Surrogate-model predictions for materials that may not exist (not first-principles results):

| Crystal | Symmetry | Theory | Direct absorption at 589 nm [per μm] |
|---|---|---|---|
| Lu3O4F | C2 | ML-r²SCAN shifted to the HSE06 gap | 0.0 |
| Bi4Ni4Hf3 | I-42m | ML-r²SCAN shifted to the HSE06 gap | 57.2 |
| lithium titanyl arsenate (LiTiO(AsO4)) | Pnma | ML-r²SCAN shifted to the HSE06 gap | 0.0 |
| Cs2CoH2P2O6 | P212121 | ML-r²SCAN+U shifted to the HSE06 gap | 0.0 |
| Al3MgO5 | P21/m | ML-r²SCAN+U shifted to the HSE06 gap | 0.3 |
| C16H14MnN6S4 | P-1 | ML-r²SCAN+rVV10 shifted to the HSE06 gap | 0.0 |
| NaWO6P | P21/c | ML-r²SCAN shifted to the HSE06 gap | 0.0 |
| HgPbKO2 | C2/c | ML-r²SCAN shifted to the HSE06 gap | 1.7 |
| AgRb3O3 | P-1 | ML-r²SCAN shifted to the HSE06 gap | 0.0 |
| Pb7BeZr8Se48 | I-42m | ML-r²SCAN+rVV10 shifted to the HSE06 gap | 12.5 |
| C8H12I2Se | P21 | ML-r²SCAN+rVV10 shifted to the HSE06 gap | 0.0 |
| SnAg2BaSeS3 | P1 | ML-r²SCAN+rVV10 shifted to the HSE06 gap | 0.3 |
| SnRbCsF6 | Pbcn | ML-r²SCAN shifted to the HSE06 gap | 0.0 |
| cubic magnesium hexafluorozirconate | - | ML-r²SCAN shifted to the HSE06 gap | 0.0 |
| ZnNa2SeBr2 | Cmc21 | ML-r²SCAN+rVV10 shifted to the HSE06 gap | 0.0 |
| CrY2N4 | Pnma | ML-r²SCAN shifted to the HSE06 gap | 0.0 |